crystal	symmetry	system	theory	remark	result
Bi10Mo3O24	C2	interstitial hydrogen atom (H_{i})	an ML model of the study of a defect (r2SCAN, against HSE06's band edges)	further charges may be stable	defect formation energy for a midgap Fermi level, minimized over the allowed atomic chemical potentials 0.21 eV
CuTe4TlZn2	I-42m	antisite zinc on the thallium sublattice (ZnTl)	an ML model of the study of a defect (r2SCAN, against HSE06's band edges)	further charges may be stable	defect formation energy for a midgap Fermi level, minimized over the allowed atomic chemical potentials 0.04 eV
Se3TiV	R-3	titanium self-interstitial (Ti_{i}), at the defect's most favorable μ limit	ML-r2SCAN with HSE06 band edges	further charges may be stable	defect formation enthalpy with the Fermi energy at midgap 0.88 eV
BABF	P-62c	calcium-for-barium substitution (CaBa), at the defect's most favorable μ limit	ML-r2SCAN with HSE06 band edges	further charges may be stable	defect formation enthalpy with the Fermi energy at midgap 1.02 eV
In4GeS4	Pa-3	interstitial H	an ML model of the study of a defect (r2SCAN, against HSE06's band edges)	further charges may be stable	defect formation energy for a midgap Fermi level, minimized over the allowed atomic chemical potentials 0.75 eV
CaLiMg3N3	R3m	interstitial hydrogen atom (H_{i}), at the defect's most favorable μ limit	ML-r2SCAN with HSE06 band edges	further charges may be stable	defect formation enthalpy with the Fermi energy at midgap 0.85 eV
SnWO4	P21/c	N on O's site	an ML model of the study of a defect (r2SCAN+rVV10, against HSE06's band edges)	further charges may be stable	defect formation energy for a midgap Fermi level, minimized over the allowed atomic chemical potentials 1.56 eV
tantala	C2/m	aluminum-for-tantalum substitution (AlTa), at the defect's most favorable μ limit	ML-r2SCAN with HSE06 band edges	further charges may be stable	defect formation enthalpy with the Fermi energy at midgap 1.80 eV